# Properties predicted by machine learning

formula & symmetry & functional & remark & result \\
\hline
monolayer antimonene on Mo(100) & - & ML-r2SCAN+rVV10 with HSE06 band edges & this method failed a lab check & Schottky barrier to the conduction band 1.09 eV \\
Cr$_{4}$TiTe$_{8}$ & P$\bar{3}$m1, no. 164 & ML-r2SCAN+rVV10 & - & modulus of elasticity in shear 27.9 GPa \\